## C2FePa [P4/nmm, no. 129]
ML-DFT (PBEsol) results
net spin moment: 0.00 μB/atom

## O3Sr2Tl2 [Pnma, no. 62]
ML-r2SCAN+rVV10 results
net spin moment: 0.00 μB/atom